Machine-learning estimates, not calculations

compound & method & work of separation [J/m²] \\
\hline
cubic TbHg(110)/hexagonal ZrB2(11-20) stack & ML-predicted r2SCAN+rVV10 & 3.21 \\
α-Mg3Sb2(10-11)/cubic PbTe(111) stack & ML-predicted r2SCAN+rVV10 & 0.69 \\
hexagonal PtSn(10-10)/kagome CoSn(10-10) stack & ML-predicted r2SCAN+rVV10 & 2.74 \\
tetragonal Mo2B(001)/orthorhombic Cr3C2(100) stack & ML-predicted r2SCAN+rVV10 & 5.6 \\